Surrogate-model predictions

crystal & functional & remark & W$_{sep}$ [J m-2] \\
\hline
P6$_3$/mmc Ti$_2$GaN(0001) with a Fd$\bar{3}$m ZrMo$_2$(111) overlayer & ML-r²SCAN+rVV10 & - & 5.79 \\
I-42m Ag2BaGeS4(001) on P4/mmm K2PtCl4(001) & ML-r²SCAN+rVV10 & - & 0.38 \\
P6$_3$/mmc BaAgSb(10$\bar{1}$2) with a Cmc2$_1$ MoP$_2$(010) overlayer & ML-r²SCAN+rVV10 & this method failed a lab check: work of separation & 1.18 \\
P4/nmm NdSF(001) on I41/a BaMoO4(001) & ML-r²SCAN+rVV10 & - & 1.02 \\
Fd$\bar{3}$m Fe$_3$O$_4$(100) with a Pm$\bar{3}$m ScAl$_3$(100) overlayer & ML-r²SCAN+rVV10 & - & 2.9 \\
Fd$\bar{3}$m ZnGa$_2$O$_4$(100) with a P4$_2$/mnm CrO$_2$(100) overlayer & ML-r²SCAN+rVV10 & this method failed a lab check: work of separation & 1.58 \\
Ama2 Sr$_2$GeSe$_4$(100) with a F$\bar{4}$3m ZnS(110) overlayer & ML-r²SCAN+rVV10 & - & 0.49 \\
P$\bar{3}$m1 Tm$_2$O$_2$S(0001) with a P6$_3$/mmc WS$_2$(0001) overlayer & ML-r²SCAN+rVV10 & - & 0.37 \\
Cmcm TiSi$_2$(021) with a P6$_3$/mmc Sm(0001) overlayer & ML-r²SCAN+rVV10 & - & 3.01 \\
F-43m ScPdSb(110) on Fddd Sc2S3(001) & ML-r²SCAN+rVV10 & - & 1.06 \\
Cmce Ga(001) with a P6$_3$/mmc ZrNi$_3$(10$\bar{1}$0) overlayer & ML-r²SCAN+rVV10 & - & 3.13 \\
I$\bar{4}$2m Ag$_2$ZnSnS$_4$(001) with a P6$_3$/mmc TiSe(10$\bar{1}$0) overlayer & ML-r²SCAN+rVV10 & this method failed a lab check: work of separation & 0.39 \\
I4$_1$/amd HfSiO$_4$(110) with an I4/mmm TiGa$_3$(101) overlayer & ML-r²SCAN+rVV10 & this method failed a lab check: work of separation & 1.04 \\
P4$_2$/mnm FeF$_2$(001) with an I4/mmm In(001) overlayer & ML-r²SCAN+rVV10 & this method failed a lab check: work of separation & 0.8 \\
R$\bar{3}$c Cr$_2$O$_3$(0001) with a Fd$\bar{3}$m Si(111) overlayer & ML-r²SCAN+rVV10 & - & 2.17 \\
I4/m Ba$_2$CaWO$_6$(001) with a Fm$\bar{3}$m TiN(100) overlayer & ML-r²SCAN+rVV10 & this method failed a lab check: work of separation & 2.2 \\